Estimates for ideal, clean interfaces

Within surrogate r2SCAN+rVV10, RbSmO₂ (0001) with a Cu (110) overlayer (remark: this method failed a lab check: work of separation) is found to have an ideal work of separation (W_sep) of 0.4 J/m2.

Within surrogate r2SCAN+rVV10, SnSe (100) [Pnma] with a Hf₅Al₃N (0001) overlayer (remark: this method failed a lab check: work of separation) is found to have an ideal work of separation (W_sep) of 1.9 J/m2.

NbIr (101) with an Ag (100) overlayer was studied in surrogate r2SCAN+rVV10, where its ideal work of separation (W_sep) equals 2.7 J/m2.

Within surrogate r2SCAN+rVV10, RbO (013) with a Sn (110) overlayer (remark: this method failed a lab check: work of separation) is found to have an ideal work of separation (W_sep) of 0.3 J/m2.

SiS₂ (100) with a hexagonal Co (0001) overlayer was studied in surrogate r2SCAN+rVV10 (remark: this method failed a lab check: work of separation), where its ideal work of separation (W_sep) equals 1.3 J/m2.

NbB₂ (11-20) with a ScRh₃ (100) overlayer was studied in surrogate r2SCAN+rVV10, where its ideal work of separation (W_sep) equals 4.9 J/m2.

Within surrogate r2SCAN+rVV10, cubic ZrO₂ (110) with a t-HfO₂ (001) overlayer is found to have an ideal work of separation (W_sep) of 2.4 J/m2.

Pm-3m HfRu(111) on Fm-3m Rh2P(111) was studied in surrogate r2SCAN+rVV10, where its ideal work of separation (W_sep) equals 4 J/m2.

Within surrogate r2SCAN+rVV10, P63/mmc PtSb(10-10) on Fm-3m Co2MnGe(110) is found to have an ideal work of separation (W_sep) of 2.5 J/m2.

Within surrogate r2SCAN+rVV10, R-3m Y2C(10-14) on Pbca ZnAs(010) (remark: this method failed a lab check: work of separation) is found to have an ideal work of separation (W_sep) of 2 J/m2.

Pm-3m HoTl(100) on F-43m YNiSb(110) was studied in surrogate r2SCAN+rVV10 (remark: this method failed a lab check: work of separation), where its ideal work of separation (W_sep) equals 2.3 J/m2.

CuAu (001) with a TiB (001) overlayer was studied in surrogate r2SCAN+rVV10, where its ideal work of separation (W_sep) equals 4.1 J/m2.

tetragonal GeO₂ (100) with a KPrS₂ (10-14) overlayer was studied in surrogate r2SCAN+rVV10, where its ideal work of separation (W_sep) equals 0.7 J/m2.

Within surrogate r2SCAN+rVV10, hexagonal YSi₂ (10-11) with a Cu₂GeTe₃ (121) overlayer is found to have an ideal work of separation (W_sep) of 1 J/m2.

Cu₂ZnSnSe₄ (001) with a Cs₂TeBr₆ (100) overlayer was studied in surrogate r2SCAN+rVV10, where its ideal work of separation (W_sep) equals 0.4 J/m2.

P-3m1 Ta2C(01-11) on Pm-3m NdHg(111) was studied in surrogate r2SCAN+rVV10, where its ideal work of separation (W_sep) equals 2.4 J/m2.

Within surrogate r2SCAN+rVV10, KH (100) with a ScPt₃ (111) overlayer (remark: this method failed a lab check: work of separation) is found to have an ideal work of separation (W_sep) of 1 J/m2.

Ti₅Se₄ (110) with a NiSi (001) overlayer was studied in surrogate r2SCAN+rVV10, where its ideal work of separation (W_sep) equals 1.3 J/m2.

Within surrogate r2SCAN+rVV10, RbHoO₂ (0001) with a ZrOS (100) overlayer is found to have an ideal work of separation (W_sep) of 0.5 J/m2.

CoAl₂O₄ (110) with a Cu₃TaSe₄ (110) overlayer was studied in surrogate r2SCAN+rVV10, where its ideal work of separation (W_sep) equals 1.2 J/m2.

Within surrogate r2SCAN+rVV10, Ca₂Si (011) with a Nb₃Te (110) overlayer (remark: this method failed a lab check: work of separation) is found to have an ideal work of separation (W_sep) of 2.2 J/m2.

Within surrogate r2SCAN+rVV10, Fm-3m Rh(110) on Fd-3m ZrW2(110) is found to have an ideal work of separation (W_sep) of 6.7 J/m2.

In (101) with a CaAg (111) overlayer was studied in surrogate r2SCAN+rVV10, where its ideal work of separation (W_sep) equals 1.5 J/m2.

Y₄C₅ (010) with a Re (0001) overlayer was studied in surrogate r2SCAN+rVV10, where its ideal work of separation (W_sep) equals 3.8 J/m2.